At the ML-DFT-r2SCAN level, Y₂NiN (R3̄m) shows an intensity reflection coefficient at 450 nm of 42 %.
At the ML-DFT-r2SCAN level, TaNiAl (Imma) shows an intensity reflection coefficient at 450 nm of 49 %.
According to ML-DFT-r2SCAN, CaRu₉Sb₂ (P4/mmm) has an intensity reflection coefficient at 450 nm of 63 %.
At the ML-DFT-r2SCAN level, SrGe₂Ga₄ (Cmmm) shows an intensity reflection coefficient at 450 nm of 69 %.
According to ML-DFT-r2SCAN, Ti₄Ge₃ (P6/mmm) has an intensity reflection coefficient at 450 nm of 46 %.
At the ML-DFT-r2SCAN level, Hf6Zr2TiN5 (P4/nmm) shows an intensity reflection coefficient at 450 nm of 45 %.
According to ML-DFT-r2SCAN, Sr₂CrAgN (P4/mmm) has an intensity reflection coefficient at 450 nm of 39 %.
At the ML-DFT-r2SCAN level, MnAu₂Sn₃ (P6₃/mmc) shows an intensity reflection coefficient at 450 nm of 69 %.
According to ML-DFT-r2SCAN, Zn₂AuSi (P6₃/mmc) has an intensity reflection coefficient at 450 nm of 64 %.
According to ML-DFT-r2SCAN, La4Pd3W (Pmm2) has an intensity reflection coefficient at 450 nm of 49 %.
According to ML-DFT-r2SCAN, HfMn₈ZnN₂ (P6̄m2) has an intensity reflection coefficient at 450 nm of 47 %.
According to ML-DFT-r2SCAN, YbNiHf4 (P-6m2) has an intensity reflection coefficient at 450 nm of 51 %.
According to ML-DFT-r2SCAN, Zr3V8Al (R3m) has an intensity reflection coefficient at 450 nm of 56 %.
According to ML-DFT-r2SCAN, YZrRh₂ (P3̄1m) has an intensity reflection coefficient at 450 nm of 40 %.
At the ML-DFT-r2SCAN level, Sr₂Pt₃AgSi₄ (P4̄m2) shows an intensity reflection coefficient at 450 nm of 48 %.
At the ML-DFT-r2SCAN level, InMgAg (P6̄2m) shows an intensity reflection coefficient at 450 nm of 79 %.
According to ML-DFT-r2SCAN, Hf₂Mo₄Si₅ (R3m) has an intensity reflection coefficient at 450 nm of 49 %.
According to ML-DFT-r2SCAN, La₆Al₂Sn (R3̄m) has an intensity reflection coefficient at 450 nm of 58 %.
At the ML-DFT-r2SCAN level, Sr10Ca3Y2Ag10 (Immm) shows an intensity reflection coefficient at 450 nm of 50 %.
According to ML-DFT-r2SCAN, MgPd6As2 (C2/m) has an intensity reflection coefficient at 450 nm of 47 %.
According to ML-DFT-r2SCAN, Sc₂ZnIn₃Cu₉As₃ (P4̄m2) has an intensity reflection coefficient at 450 nm of 54 %.
According to ML-DFT-r2SCAN, BaPd₂P (Pnma) has an intensity reflection coefficient at 450 nm of 39 %.
According to ML-DFT-r2SCAN, Zn₃Ga₄Al₂ (P3m1) has an intensity reflection coefficient at 450 nm of 91 %.
At the ML-DFT-r2SCAN level, BaLa₃In₂₄Au₄ (Cm) shows an intensity reflection coefficient at 450 nm of 71 %.